ML-DFT-r2SCAN gives Mg2Fe3Co in R-3m, no. 166 a magnetisation of 1.298 T.

ML-DFT-r2SCAN predicts that HfAl14 in P42/mnm, no. 136 has a mean interband ε2 from 800 to 2500 nm of 108.0.